# Surrogate-model predictions for known or invented materials (not calculations)

Q: What does ML-DFT (r2SCAN) give for an orthorhombic BeAl6Ir2Si3(0 1 0) slab (Cmmm, No. 65)?
A: The work function φ is 4.35 eV.